Machine-learning estimates, not calculations

formula & functional & work of separation [J/m²] \\
\hline
tetragonal WSi2(001)/tetragonal NbTe4(110) interface & surrogate r2SCAN+rVV10 & 1.01 \\
tetragonal CaO2(001)/rhombohedral ScAlCO(01-12) interface & surrogate r2SCAN+rVV10 & 2.17 \\
hexagonal Be(10-10)/tetragonal YB4(001) interface & surrogate r2SCAN+rVV10 & 2.93 \\
Fm-3m BaTe(100) on P63mc CdS(11-20) & surrogate r2SCAN+rVV10 & 0.82 \\